Formula, Space group, Theory, Remark, Result
a-As₄₅Ge₃₀Se₂₅, -, ML-r²SCAN+rVV10, a learned potential made the glass, formation energy 0.0 eV/atom
LaNiSn2, Cmcm, ML-DFT (r2SCAN), -, bulk modulus 83 GPa
Gd₇V₁₆HfAs₃₂, P1, ML-r²SCAN+U, -, predicted band gap 0.0 eV
NaNbF₆, R3̄, ML-DFT (r2SCAN), -, hole mass 21 m_e